Estimates from a network trained on simulations for known or invented materials (not first-principles results)

* C6Co3Cd (001) (space group P21/m): ML-r2SCAN meta-GGA surface energy 0.72 J/m²
* Pd4Ni3 (space group P-1), (100) surface: ML-r2SCAN meta-GGA surface energy 1.73 J/m²
* SrSe3 (011) (space group Pmmn): ML-r2SCAN+rVV10 surface energy 0.37 J/m²
* LuZr2As3 (space group P63/mmc), (10-11) surface: ML-r2SCAN meta-GGA surface energy 1.30 J/m²
* WMo2Zn3C6 (11-21) (space group P63mc): ML-r2SCAN meta-GGA surface energy 1.73 J/m²
* IrIn2O5 (130) (space group C2/c): ML-r2SCAN meta-GGA surface energy 1.35 J/m²
* ZnSnAs2 (zinc tin diarsenide) (space group Pna21), (120) slab: ML-r2SCAN meta-GGA surface energy 0.63 J/m²
* SnLa3C (110) (space group Pm-3m): ML-r2SCAN+rVV10 surface energy 1.02 J/m²
* PbSn3O8 (space group P2), (10-1) surface: ML-r2SCAN+rVV10 surface energy 1.63 J/m²
* Fe2Tl2Y6Ba5O4 (100) (space group Pm-3m): ML-r2SCAN+rVV10 surface energy 0.76 J/m²
* Hf3Bi6Se10S5 (space group Pnma), (001) surface: ML-r2SCAN+rVV10 surface energy 0.32 J/m²
* NbSrH3 (310) (space group Pm-3m): ML-r2SCAN meta-GGA surface energy 1.09 J/m²
* Co4YGdB4 (113) (space group P4/mmm): ML-r2SCAN meta-GGA surface energy 2.18 J/m²
* Co3ZnO7 (10-14) (space group R-3): ML-r2SCAN+U surface energy 1.04 J/m²
* Ta2YN4 (011) (space group Pnma): ML-r2SCAN meta-GGA surface energy 1.61 J/m²
* SnAuNb3 (10-1) (space group P21/m): ML-DFT (PBEsol) surface energy 1.73 J/m²